{"compound": "cesium zirconate", "space_group": "Cmcm", "method": "ML-r2SCAN", "splitting between the lowest and second-lowest conduction bands [eV]": 0.4}
{"compound": "KHLa2Br8", "space_group": "P2/m", "method": "ML-r2SCAN+rVV10", "splitting between the lowest and second-lowest conduction bands [eV]": 0.1}
{"compound": "I14H14ClB", "space_group": "Cm", "method": "ML-r2SCAN+rVV10", "splitting between the lowest and second-lowest conduction bands [eV]": 0.3}
{"compound": "ruthenium(III) bromide", "space_group": "C2/m", "method": "ML-r2SCAN+rVV10", "splitting between the lowest and second-lowest conduction bands [eV]": 0.5}
{"compound": "AlRhF6", "space_group": "R-3", "method": "ML-r2SCAN", "splitting between the lowest and second-lowest conduction bands [eV]": 0.2}
{"compound": "CrBr2·2H2O", "space_group": "C2/m", "method": "ML-r2SCAN", "splitting between the lowest and second-lowest conduction bands [eV]": 0.9}
{"compound": "KNa2AgBr4", "space_group": "Cmcm", "method": "ML-r2SCAN+rVV10", "splitting between the lowest and second-lowest conduction bands [eV]": 0.8}
{"compound": "β-SrGe(PO4)2", "method": "ML-r2SCAN", "splitting between the lowest and second-lowest conduction bands [eV]": 1.8}
{"compound": "Cr2Ta2O11", "space_group": "R-3m", "method": "ML-r2SCAN+rVV10", "splitting between the lowest and second-lowest conduction bands [eV]": 0.0}
{"compound": "Ra2Mg2BiPO", "space_group": "I4mm", "method": "ML-r2SCAN+rVV10", "splitting between the lowest and second-lowest conduction bands [eV]": 0.9}
{"compound": "Sn4H6O2N2", "space_group": "P2_1", "method": "ML-r2SCAN+rVV10", "splitting between the lowest and second-lowest conduction bands [eV]": 0.3}
{"compound": "BiMoO4F", "space_group": "R-3c", "method": "ML-r2SCAN", "splitting between the lowest and second-lowest conduction bands [eV]": 0.1}
{"compound": "SrBeTh2N4", "space_group": "Cmcm", "method": "ML-r2SCAN", "splitting between the lowest and second-lowest conduction bands [eV]": 0.5}
{"compound": "CsTl2ZnBr5", "space_group": "I4/mcm", "method": "ML-r2SCAN+rVV10", "splitting between the lowest and second-lowest conduction bands [eV]": 0.3}
{"compound": "Fr3KCl4", "space_group": "Cmmm", "method": "ML-r2SCAN+rVV10", "splitting between the lowest and second-lowest conduction bands [eV]": 0.9}
{"compound": "ReSnF6", "space_group": "C2/m", "method": "ML-r2SCAN", "splitting between the lowest and second-lowest conduction bands [eV]": 0.2}